Output of a DFT surrogate for real and hypothetical materials.

crystal  space group  case  method  remark  result
monoclinic Pb2O3(100) grown on orthorhombic BaTiO3(100)  -  -  ML-r²SCAN+rVV10  this method failed a lab check  interfacial work of separation 1.07 J/m2
Sr3SiO5  I4/mcm, tetragonal  oxygen monovacancy (V_{O}), optimal growth conditions for forming the defect  ML-r²SCAN with HSE06 band edges  further charges may be stable  formation energy (EF = Eg/2) -0.05 eV
Al3BS6  Pnma, orthorhombic  (121) surface  ML-r2SCAN  -  surface energy σ 0.43 J/m2
Ba2CuAu3Sn4  P-4m2  -  ML-r2SCAN  -  incompressibility 65 GPa
ScIr3Si2  P6/mmm, hexagonal  (30-31) surface  ML-r2SCAN  -  r2SCAN Ead(NH3) -1.37 eV
non-crystalline As51Ga38Ge4S7  -  -  ML-r²SCAN+D3  a learned potential made the glass  formation energy -0.35 eV/atom
GeTe  P213  (111) surface  ML-r²SCAN+rVV10  -  ionisation energy 4.88 eV
Sc4Rh2PtAu  R-3m, rhombohedral  -  ML-r2SCAN  -  shear modulus of elasticity 40.6 GPa